According to ML-r2SCAN+rVV10 with HSE06 band edges, the LaH₂(110)/CdZnTe₂(100) [zincblende (110)] interface (remark: this method failed a lab check) has a barrier height ΦBn of 0.23 eV.
According to ML-r2SCAN meta-GGA, AlMn₄Cr (space group C2/m) has a heat of formation of -0.06 eV atom⁻¹.
According to ML-RPBE, a (01-18)-oriented surface of LaY₃Al₈ (space group R3m) has a hydrogen adsorption energy calculated with the RPBE functional of -0.55 eV.
At the ML model of a learned potential level, a-Y-Sc-Si-O (cation ratio Y:Sc:Si = 44:42:14) shows a density (d) of 4.30 g/cm3.
According to ML-r2SCAN+rVV10 with HSE06 band edges, Se on I's site in Ba3S4I2 (space group C2/c) (remark: further charges may be stable) has a (0/-1) CTL above the VBM of 0.81 eV.
At the ML-HSE06 + spin-orbit coupling level, the In₀.₀₆₂₅Al₀.₉₃₇₅As₀.₅₆₂₅P₀.₄₃₇₅/Ga₀.₈₁₂₅Al₀.₁₈₇₅As interface, (110) orientation, at the in-plane lattice constant of GaAs (remark: this method failed a lab check) shows a valence band offset (In₀.₀₆₂₅Al₀.₉₃₇₅As₀.₅₆₂₅P₀.₄₃₇₅ relative to Al₀.₁₈₇₅Ga₀.₈₁₂₅As) of -0.59 eV.
According to ML-r2SCAN meta-GGA, KBF₄ (space group P3₁21) has a static dielectric constant κ of 4.42.
According to ML-r2SCAN meta-GGA, CaY₅In₆ (space group Immm) has a room-temperature resistivity of 34.1 uOhm cm.
According to ML-HSE06 on a learned potential's paths, migration of the O vacancy in C₁₉H₁₈N₂O (space group Cc) (ion charge: -2, path: the easiest) has an E_mig of 1.32 eV.
At the ML-r2SCAN meta-GGA level, a neutral C vacancy in Y9Ta4WC17 (space group R-3) (C-rich) shows a formation enthalpy of 0.00 eV.
At the ML-r2SCAN meta-GGA level, the (10-1) surface of Ca4Zn2TaSbO10F2 (space group Cm) shows a surface energy γ of 1.06 J m⁻².
According to ML-r2SCAN+rVV10 with HSE06 band edges, N_{P} in In₃AsP₂ (space group Cc) (remark: further charges may be stable) has a (0/-1) CTL above the VBM of 1.43 eV.
At the ML-r2SCAN+rVV10 level, amorphous Sc-doped HfO₂ (17 cation % Sc) (remark: a learned potential made the glass) shows a Young's modulus (Y) of 149 GPa.
At the ML-HSE06 hybrid DFT level, Eu₈I₃Br₂₁ (space group Pmmm) shows an estimated band gap Eg of 0.00 eV.
At the ML-r2SCAN meta-GGA level, a (0001)-oriented surface of ScTa₉Si₆Ge₃ (space group P-62m) shows an E_ads(H) from r2SCAN of -1.19 eV.
At the ML-r2SCAN meta-GGA level, 6H-SiC(000-1) contacted by VZn₃ shows a specific interface energy γi of 1.63 J m⁻².
According to ML-r2SCAN+rVV10, the (111) surface of PbGeSe2 (space group Ibca) has a surface energy γ of 0.34 J m⁻².
According to ML-r2SCAN+rVV10, Ca₂Al₆AsPO₄F₂₄ (space group P2) has a bulk modulus B of 64 GPa.
At the ML-r2SCAN meta-GGA level, crystalline Ti3IrC4 on amorphous Al2O3 (remark: a learned potential made the glass) shows an unrelaxed interfacial separation energy per unit area of 1.18 J m⁻².
According to ML-r2SCAN meta-GGA, Zn2Mo3O8 (space group R-3m) has a shear modulus μ of 64 GPa.
According to ML-r2SCAN meta-GGA, MnBeGe (space group P6₃/mmc) has a bulk modulus B of 96 GPa.
At the ML-r2SCAN meta-GGA level, LiPrHf₂BiO₈ (space group Cc) shows a heat of formation of -2.95 eV atom⁻¹.
According to ML-HSE06 hybrid DFT, CsMgTe₂Pb₂F₁₅ (space group R3m) has an ε∞ of 2.47.
According to ML-r2SCAN+rVV10, Ca and Mn on each other's sites in Mn2Ca (space group P4/nmm) (charge: 0) has a ΔE for site exchange of a nearby atom pair of 1.65 eV.
According to ML-r2SCAN meta-GGA, TiCu₅In₇ (space group P4/nmm) has a plasma frequency of 4.21 eV.
At the ML-r2SCAN+rVV10 level, amorphous iron-hydrogen (84 at.% Fe and 16 at.% H, density 2.074 g/cm³) (remark: a learned potential made the glass) shows a formation energy of 0.19 eV atom⁻¹.
According to ML-r2SCAN meta-GGA, Zr₃Tc₂Po₂Ru₉Pb₁₆O₄₈ (space group R3) has an estimated band gap Eg of 0.32 eV.
According to an ML model of the study of adsorption in HSE06+D4 (starting from r2SCAN's structures), a (100)-oriented surface of RaZrO₃ (space group Pm-3m) has a HSE06-D4 Ead of F of 0.37 eV.
According to ML-r2SCAN meta-GGA, Sn16O31 (space group Fmm2) has a conduction-band effective mass of 0.250 m_0.
At the ML-r2SCAN+rVV10 with HSE06 band edges level, the MoC(10-11)/AlInAs₂(100) [zincblende (110)] interface (remark: this method failed a lab check) shows a barrier height ΦBn of 0.58 eV.
According to ML-r2SCAN+rVV10, Ga₂Te₂Se (space group Cc) has a heat of formation of -0.47 eV atom⁻¹.
At the ML-HSE06 hybrid DFT level, Ca₃MoO₆ (space group R-3) shows a static dielectric constant κ of 15.0.